These calculated values have been blurred a little, so none is exact.

The approximate hybrid DFT (HSE06) value of the binding energy E_b for Ag_Zn^• + S_O^•• + 2 h⁺ → (Ag_Zn-S_O)^••••• (positive means attraction) for Ag on Zn's site next to S on O's site in wurtzite ZnO (P63mc) (remark: Ag_Zn–S_O(+5) can rearrange into a lower defect; Ag_Zn–S_O(+5) has rearranged away from the named sites; the host may rearrange around Ag_Zn–S_O(+5); Ag_Zn–S_O(+5) may not be converged; the host may rearrange around S_O(+2)) is about 3.75 eV.
Our approximate DFT (r2SCAN) estimate of the unrelaxed work of adhesion for a crystalline ReW gate on Al2O3, with 4.5 O/nm² at the interface (remark: a learned potential made the glass) is 2.44 J m⁻².
Estimated vacancy formation energy for the Re–vacancy pair moving on the Au sublattice in fcc Au (#225) (approximate DFT (r2SCAN)): about 0.61 eV.
The short answer is that the approximate hybrid DFT (HSE06) partitioning energy (bulk Si0.5Ge0.5 minus bulk Si) for B in place of Ge or Si at the interface of Si0.5Ge0.5 on Si(111) (1.95×10¹⁴ per cm²) (remark: the alloy is an ordered stand-in) is -0.4 eV.
Property: binding energy E_b for E_F at midgap (positive means attraction); system: an Al–Zr defect pair (AlHf–ZrHf) in HfO2 (#29); approximate hybrid DFT (HSE06) value: 0.2 eV.
Going by approximate hybrid DFT (HSE06), the binding energy E_b for neutral pair from neutral constituents (positive means attraction) for a C–Fe defect pair (C_Si–Fe_i) in diamond cubic Si should be about 0.06 eV.
Approximate hybrid DFT (HSE06) | a Ti–H defect pair (Ti_Al–H_i) in sapphire (Al2O3) | binding energy E_b for neutral pair from neutral constituents (positive means attraction) | 1.68 eV
The approximate r2SCAN+rVV10 number for the work of separation of Si(100) [Fd-3m] covered by CuSe2(101) [Pnnm] (remark: this method failed a lab check: work of separation) is 1.77 J m⁻².
The approximate hybrid DFT (HSE06) (+/0) defect level above the top of the valence band for an Al–Mg defect pair (AlTi–MgTi) in anatase O2Ti (remark: the host may rearrange around Al_Ti–Mg_Ti(+1); a lower state of Al_Ti–Mg_Ti(+1) may be missing; the host may rearrange around Al_Ti–Mg_Ti(0)) is about 1.48 eV.
According to approximate DFT (r2SCAN), the grain-boundary segregation free energy ΔG_seg for Pb-doped Ta at 700 K equals -0.9 eV.
The predicted metastable (-/2-) defect level above the top of the valence band for an Al–N defect pair (AlGe–NGe) in diamond-cubic Ge, using approximate hybrid DFT (HSE06), is about 0.37 eV.
In this work, the binding energy E_b for N_O^••• + Si_Hf^• → (N_O-Si_Hf)^•••• (positive means attraction) for a N–Si defect pair (NO–SiHf) in HfO2 (#29) (remark: N_O–Si_Hf(+4) has rearranged away from the named sites) at the approximate DFT (r2SCAN) level is 2.64 eV.
